formula; symmetry; theory; universal elastic anisotropy index
VNi5Zn4; P4/mmm; ML-r2SCAN meta-GGA; 1.76
cubic BeIn2S4; Fd-3m, no. 227; ML-r2SCAN meta-GGA; 0.276
tetragonal Hf2Rh2Zn; P4/mbm, no. 127; ML-r2SCAN meta-GGA; 0.43
La2In2O7; Fd-3m; ML-r2SCAN+U; 0.104
orthorhombic CdMnS4Ti; Imma, no. 74; ML-r2SCAN meta-GGA; 1.63
Tl3SbS3; P213; ML-r2SCAN+rVV10; 0.32
hexagonal La3Zr; P-6m2, no. 187; ML-r2SCAN meta-GGA; 0.46
monoclinic Bi8F4NbO20Ta3; Cc, no. 9; ML-r2SCAN meta-GGA; 0.50
orthorhombic Br7Dy2Rb; Pnma, no. 62; ML-r2SCAN+rVV10; 1.21
Ge21Br2Cl4O6F24; P-1; ML-r2SCAN+rVV10; 1.97
Ti2Rh2InSb; I-42d; ML-r2SCAN meta-GGA; 0.075
Y2ZrAuAs; R3; ML-r2SCAN meta-GGA; 0.33
monoclinic N4WY2; Pc, no. 7; ML-r2SCAN meta-GGA; 0.74
tetragonal Pt5SiZr; P4/mmm, no. 123; ML-r2SCAN meta-GGA; 0.32
Ca2Nb6V15Zn4Mo15; Amm2; ML-r2SCAN meta-GGA; 1.15
cubic Be4P4Si; P-43m, no. 215; ML-r2SCAN meta-GGA; 0.208
trigonal MgO8Zn7; P3m1, no. 156; ML-r2SCAN meta-GGA; 0.117
CuAl5Te4S4; P1; ML-r2SCAN+rVV10; 0.98
HfRhAs6; C2/m; ML-r2SCAN meta-GGA; 0.36
orthorhombic AlCo7Ni2; Fmm2, no. 42; ML-r2SCAN meta-GGA; 1.48
tetragonal Pt2TiZr; P4mm, no. 99; ML-r2SCAN meta-GGA; 1.16
triclinic FrHO7S2; P-1, no. 2; ML-r2SCAN meta-GGA; 1.93
Ca2MgZrZn2Cu4; Imm2; ML-r2SCAN meta-GGA; 0.97
trigonal Cu2Ga2LaSr; P-3m1, no. 164; ML-r2SCAN meta-GGA; 0.99